Machine-learning estimates, not calculations

According to ML-r²SCAN+rVV10, the Pm-3m TaIr₃(111)/C2/m zinc pyrovanadate (110) interface (remark: this method failed a lab check: work of separation) has a separation work of 1.7 J m-2.
At the ML-r²SCAN+rVV10 level, the P6₃/mmc ruthenium(0001)/P3₁21 aluminum phosphate (0001) interface (remark: this method failed a lab check: work of separation) shows a separation work of 1.5 J m-2.
At the ML-r²SCAN+rVV10 level, the P6₃/mmc cadmium(0001)/P-3m1 BaMg₂As₂(0001) interface (remark: this method failed a lab check: work of separation) shows a separation work of 0.8 J m-2.
At the ML-r²SCAN+rVV10 level, the I4/mmm Ba₂HfS₄(001)/P4₂/ncm gold(I) iodide (001) interface shows a separation work of 0.3 J m-2.
At the ML-r²SCAN+rVV10 level, the R-3 CaPdF₆(01-12)/Pbcn calcium metaniobate (100) interface shows a separation work of 0.9 J m-2.
At the ML-r²SCAN+rVV10 level, the P6/mmm yttrium disilicide (11-20)/Im-3m lithium(110) interface shows a separation work of 1.5 J m-2.
At the ML-r²SCAN+rVV10 level, Fm-3m NbN(100) on Cmce Ga(001) shows a separation work of 1.5 J m-2.
According to ML-r²SCAN+rVV10, the F-43m zinc selenide (110)/P3₁21 selenium(10-10) interface has a separation work of 0.2 J m-2.
At the ML-r²SCAN+rVV10 level, the Pnnm chromium tetraboride (100)/I4₁/amd BaCu₂O₂(001) interface (remark: this method failed a lab check: work of separation) shows a separation work of 3.4 J m-2.
According to ML-r²SCAN+rVV10, P6/mmm SrPd5(11-21) on C2/m ZnV2O6(001) (remark: this method failed a lab check: work of separation) has a separation work of 1.2 J m-2.
According to ML-r²SCAN+rVV10, P63/mmc Sr(10-10) on C2221 Y3TaO7(110) (remark: this method failed a lab check: work of separation) has a separation work of 1 J m-2.
At the ML-r²SCAN+rVV10 level, I41md TaP(101) on F-43m CdS(110) (remark: this method failed a lab check: work of separation) shows a separation work of 1.7 J m-2.
According to ML-r²SCAN+rVV10, the P2₁/c molybdenum dioxide (100)/P4/nmm indium bismuthide (102) interface has a separation work of 0.7 J m-2.
According to ML-r²SCAN+rVV10, the C2 Ni₅Ge₃(100)/Fd-3m silicon(110) interface (remark: this method failed a lab check: work of separation) has a separation work of 3.2 J m-2.
At the ML-r²SCAN+rVV10 level, magnesium(0001) on top of magnesium tungstate (−111) (remark: this method failed a lab check: a work of adhesion's change between two substrates) shows an ideal work of separation (W_sep) of 1.1 J m-2.
At the ML-r²SCAN+rVV10 level, Pm-3m Fe4N(111) on Pm-3m HfIr3(111) shows a separation work of 5.3 J m-2.
According to ML-r²SCAN+rVV10, the Fm-3m Co₂MnSi(211)/R-3m MgAl₂Se₄(0001) interface (remark: this method failed a lab check: work of separation) has a separation work of 0.6 J m-2.
According to ML-r²SCAN+rVV10, the P6₃/mmc rhenium(10-11)/P-43m copper niobium selenide (100) interface (remark: this method failed a lab check: work of separation) has a separation work of 2.1 J m-2.
According to ML-r²SCAN+rVV10, Pm-3m NiAl(110) on R-3 Pd20Te7(01-12) has a separation work of 2.8 J m-2.
According to ML-r²SCAN+rVV10, the P6₃/mmc Ti₂GaN(0001)/F-43m aluminum antimonide (111)A interface (remark: this method failed a lab check: work of separation) has a separation work of 3.1 J m-2.
At the ML-r²SCAN+rVV10 level, the Pnma phosphorus pentoxide (100)/F-43m boron arsenide (110) interface shows a separation work of 0.4 J m-2.
At the ML-r²SCAN+rVV10 level, the C2/m CuAl(001)/Pm-3m strontium titanate (100) interface (remark: this method failed a lab check: work of separation) shows a separation work of 2.1 J m-2.
According to ML-r²SCAN+rVV10, the I-42d magnesium germanium phosphide (001)/P4/nmm lanthanum oxyfluoride (001) interface has a separation work of 1.4 J m-2.
According to ML-r²SCAN+rVV10, the P6₃/mmc carbon(0001)/P-6m2 tungsten carbide (10-10) interface has a separation work of 0.7 J m-2.